Machine-learning estimates, not calculations

With estimated DFT-HSE06, we obtain for Ag on Hf's site next to interstitial N in monoclinic HfO2 (space group P21/c) (remark: shallow levels aren't counted) a (+1/0) donor level above the valence band of 1.11 eV. With ML-estimated DFT-HSE06, we obtain for a nearest-neighbor Ge_Ga–Sn_Ga pair in gallium monophosphide (GaP) a pair binding energy (neutral defects, isolated defects minus complex) of -0.32 eV. Calculations on a nearest-neighbor W_Al–V_O pair in α-aluminium oxide with estimated DFT-HSE06 yield a pair binding energy ((W_Al–V_O)[+3] from W_Al[+1] + V_O[+2], isolated defects minus complex) of 0.1 eV. With ML-DFT-HSE06, we obtain for interstitial F next to interstitial Li in wurtzite GaN (space group P63mc) a pair binding energy ((Fᵢ–Liᵢ)[0] from Fᵢ[-1] + Liᵢ[+1], isolated defects minus complex) of 0.91 eV. Calculations on a nearest-neighbor N_O–Sb_Hf pair in ordered Hf₀.₅Zr₀.₅O₂ (space group Pc) (ordered alloy phase) with estimated DFT-HSE06 yield a pair binding energy (neutral defects, isolated defects minus complex) of 3.1 eV. Calculations on a substitutional gallium impurity at the zirconium site complexed with interstitial vanadium in monoclinic zirconium oxide (space group P2₁/c) with ML-estimated DFT-HSE06 yield a pair binding energy (neutral defects, isolated defects minus complex) of 4.22 eV. With ML-predicted DFT-HSE06, we obtain for a nearest-neighbor Be_Al–Se_N pair in aluminium nitride (AlN) a pair binding energy ((Be_Al–Se_N)[+2] from Be_Al[0] + Se_N[+1] + h⁺, isolated defects minus complex) of 1.92 eV. With ML-estimated DFT-HSE06, we obtain for a nearest-neighbor Si_Zn–Zr_Zn pair in zinc monoxide (ZnO) a pair binding energy (Fermi level at the valence band maximum, isolated defects minus complex) of -1.65 eV. With ML-estimated DFT-HSE06, we obtain for Fe on In's site next to interstitial Cl in bixbyite In2O3 (space group Ia-3) a pair binding energy (Fermi level at the host's own trapped hole's level, isolated defects minus complex) of -0.1 eV. Calculations on a nearest-neighbor F_Ge–P_Ge pair in zinc-blende Si₀.₅Ge₀.₅ (ordered alloy phase) with ML-DFT-HSE06 yield a pair binding energy (Fermi level at the conduction band minimum, isolated defects minus complex) of 0.99 eV. With surrogate DFT-r2SCAN, we obtain for the platinum–vacancy pair moving on the nitrogen sublattice in WC-type tantalum(III) nitride (space group P-6m2) a migration barrier of 4.93 eV. With ML-predicted DFT-HSE06, we obtain for a nearest-neighbor I_C–Te_C pair in 4H-carborundum a pair binding energy (neutral defects, isolated defects minus complex) of 0.22 eV. Calculations on a nearest-neighbor Sc_Si–Cᵢ pair in beta-trisilicon tetranitride with ML-predicted DFT-HSE06 yield a pair binding energy ((Sc_Si–Cᵢ)[+1] from Sc_Si[-1] + Cᵢ[+2], isolated defects minus complex) of 1.84 eV. With ML-predicted DFT-HSE06, we obtain for a nearest-neighbor Sc_W–Si_Se pair in 2H-tungsten(IV) selenide (remark: shallow levels aren't counted) a (0/-1) acceptor level above the valence band of 0.68 eV. With ML-predicted DFT-HSE06, we obtain for a nearest-neighbor As_In–Cd_In pair in indium monophosphide (InP) a pair binding energy (neutral defects, isolated defects minus complex) of 1.28 eV. With ML-DFT-HSE06, we obtain for a nearest-neighbor Mg_Zn–Si_Zn pair in zinc monoselenide (ZnSe) (remark: shallow levels aren't counted) a (+2/0) transition level above the valence band of 2 eV.